Values estimated by a neural network (not first-principles results)

amorphous Hf83Lu15Ta2 oxynitride with 40% N by ML-r²SCAN+rVV10 (remark: a learned potential made the glass) => material density 9.96 g/cm³
(203̄) monoclinic SrTi₃O₆ surface (space group C2/m, #12) by ML-DFT (r2SCAN) => work function Φ 2.99 eV
ZrIr₂ on an AlGaN₂(0001) substrate by ML-DFT (r2SCAN) => specific interfacial energy 1.19 J m⁻²
Ga(010) on Li-ended LiAlO2(101) (γ-LiAlO2 structure) by ML-r²SCAN+rVV10 with HSE06 band edges => Schottky barrier Φ_n 2.69 eV
Pnma SnSe(100) on P63/mmc WSe2(0001) by ML-r²SCAN+rVV10 with HSE06 band edges => VBO (SnSe − WSe₂) 0.44 eV
orthorhombic ZrMn₂N₃ (space group Fddd, #70) by ML-DFT (r2SCAN) => K_0 195 GPa
CaIrAl (space group Cmcm), (130) surface by ML-r²SCAN+rVV10 => work function Φ 3.45 eV
Au(111) (Fm3̄m)/Nd₂O₂Se(0001) (P3̄m1) Schottky contact by ML-r²SCAN+rVV10 with HSE06 band edges (remark: this method failed a lab check; 4f levels left out) => Schottky barrier Φ_n 2.09 eV
rhombohedral MgMn₂MoO₆ (space group R3̄m, #166) by ML-r²SCAN+U => predicted energy gap 0.94 eV
monoclinic Ag₂CdSiSeS₃ (space group Cm, #8) by ML-hybrid DFT (HSE06) => formation enthalpy -0.54 eV/atom
(213) tetragonal Ir₂ZnB₂ surface (space group I4/mmm, #139) by ML-DFT (r2SCAN) => work function Φ 4.83 eV
monoclinic InAl₇N₈ (space group Cm, #8), Zr incorporated on the In sublattice by ML-hybrid DFT (HSE06) (remark: further charges may be stable) => E(0/−) - E_VBM 4.57 eV